At the ML-r2SCAN+rVV10 with HSE06 band edges level, tetragonal Pt$_{2}$Si(101) deposited on cubic SrS(100) (remark: this method failed a lab check) shows an electron barrier of 1.43 eV.
At the ML-r2SCAN+rVV10 level, amorphous As35Ga11Se24Al30 (remark: a learned potential made the glass) shows a density of 4.34 g/cm³.
According to ML-HSE06 hybrid DFT, Li$_{4}$Ag$_{8}$I$_{9}$Br$_{2}$Cl [Cmmm, #65] has a predicted band gap of 2.74 eV.
At the ML-r2SCAN+rVV10 level, amorphous Al75Ga13Hf6In6 oxide (remark: a learned potential made the glass) shows a density of 4.23 g/cm³.